{"formula": "HfS2", "sg": "P63/mmc, no. 194", "case": "Ce_Hf", "xc": "ML-HSE06", "remark": "further charges may be stable", "acceptor level (0/−) above Ev [eV]": 1.53}